# Approximate values from a learned model for real and hypothetical materials (not simulated directly)

compound & space group & system & theory & remark & result \\
\hline
Y3Al3Mo2O12 & Ia-3d, no. 230 & - & ML-r²SCAN+U & - & enthalpy of formation -3.28 eV per atom \\
K2PuBr4Cl2 & P1 & - & ML-HSEsol & - & optical dielectric constant 3.03 \\
TaMoN on a GaN (0001) substrate & - & - & ML-DFT-r2SCAN & - & interfacial energy γ -0.23 J m-2 \\
DyHg2Pd3S8 & Fd-3m, no. 227 & (331) surface plane & ML-BEEF-vdW, on RPBE's structures & - & H adsorption energy (BEEF-vdW) -0.33 eV \\
Y3CuGeSe7 & P6_3, no. 173 & (11-20) surface plane & ML-r²SCAN+rVV10 & - & IP 4.72 eV \\
NiGaTe & R-3m, no. 166 & neutral Ni-site vacancy, Ni-rich & ML-r²SCAN+rVV10 & - & ΔE_f 1.19 eV \\
LaCo2Al5 & Immm & (110) surface & ML-DFT-r2SCAN & - & E_vac − E_F 3.32 eV \\
SrHgS2 & P21/c & - & ML-DFT-r2SCAN & - & optical dielectric constant calculated with r2SCAN 5.76 \\
Sr2Ta5V7O32 & P4/mmm, no. 123 & - & ML-DFT-r2SCAN & - & electron effective mass 0.88 m0 \\
RhIn on a ZnO (10-10) substrate & - & - & ML-DFT-r2SCAN & - & interfacial energy γ 1.14 J m-2 \\
Be15MnS16 & I-43m, no. 217 & - & ML-HSEsol & - & low-frequency dielectric constant 7.1 \\
Co2RhS4 & Imma, no. 74 & - & ML-DFT-r2SCAN & - & direction-averaged coefficient of linear thermal expansion (CLTE) at 300 K 7.7 ppm/°C \\
Im-3m Mo(110) on I4/mmm BaO2(001) & - & - & ML-r²SCAN+rVV10 & this method failed a lab check & work of separation 4.64 J m-2 \\
W–Zr glass (54 at.% W and 46 at.% Zr) & - & - & ML-DFT-r2SCAN & a learned potential made the glass & material density 12.20 g/cm3 \\
amorphous B0.8P0.2O1.7 on InAs & - & - & ML-r²SCAN with hybrid band edges & a learned potential made the glass; this method failed a lab check & conduction-edge offset (barrier for electrons) 5.11 eV \\
Fm-3m Rh(100) on Pm-3m YPd3(110) & - & - & ML-r²SCAN+rVV10 & this method failed a lab check & work of separation 4.20 J m-2 \\
CuV2O6 & C2/m & Cr on Cu's site & ML-DFT-HSE06 & further charges may be stable & charge-state transition level (0/+1) referenced to the VBM 2.36 eV \\
amorphous B39Zr43H10Hf8 at 1.457 g/cm³ & - & - & ML-DFT-r2SCAN & a learned potential made the glass & static dielectric constant ε_0 14.8 \\
Ag2GeTeS2 & Imm2, no. 44 & neutral Ag-site vacancy, Ag-rich & ML-r²SCAN+rVV10 & - & ΔE_f 0.46 eV \\
GaNbF6 & P312, no. 149 & - & ML-DFT-r2SCAN & - & electron effective mass 11.9 m0 \\
amorphous Al-Ba-Ca-O-N (cation ratio Al:Ba:Ca = 42:29:29, N/(N+O) = 0.5) & - & - & ML-r²SCAN+rVV10 & a learned potential made the glass & ΔE_form -2.08 eV per atom \\
monolayer SnO on Ti3C2Cl2 & - & - & ML-r²SCAN+rVV10 with HSE06 band edges & this method failed a lab check & Schottky barrier height for electrons 2.50 eV \\
BSbPbO4 & Fmm2, no. 42 & at 300 K & ML-DFT-r2SCAN & - & lattice thermal conductivity without isotope scattering 1.41 W m⁻¹ K⁻¹ \\
P-6m2 WC(10-10) on Cmce BaB2Se6(001) & - & - & ML-r²SCAN+rVV10 with HSE06 band edges & this method failed a lab check & Schottky barrier height for electrons 1.63 eV \\
Hf3Mg & Imma, no. 74 & - & ML-DFT-r2SCAN & - & enthalpy of formation 0.08 eV per atom \\
Sn14H7N3O6 & P31m & - & ML-r²SCAN+rVV10 & - & valence-band hole effective mass 1.09 m0 \\
NaMgF3 (001) [Pnma] grown on AgGaTe2 (101) [I-42d] & - & - & ML-r²SCAN+rVV10 with HSE06 band edges & - & band offset VBM(film) − VBM(substrate) -5.54 eV \\
β-Ga2O3/β-AlIn0.25Ga0.75O3 on β-Al0.25In0.25Ga1.5O3(−201) & - & - & an ML model of a dielectric-dependent hybrid + spin-orbit coupling & this method failed a lab check & band offset VBM(first layer) − VBM(second layer) 0.08 eV \\
BaMoNF5 & Pmn2_1, no. 31 & - & ML-DFT-HSE06 & - & low-frequency dielectric constant 8.1 \\
K5AtO6 & C2/m, no. 12 & - & ML-DFT-r2SCAN & - & estimated band gap E_g 1.50 eV \\
CaGdCuS3 & Cmcm, no. 63 & (130) surface plane, from the bulk band edges & ML-DFT-r2SCAN & - & IP 4.47 eV \\
Mg4Si6O6N6S & P-43m, no. 215 & - & ML-DFT-r2SCAN & - & enthalpy of formation -2.08 eV per atom \\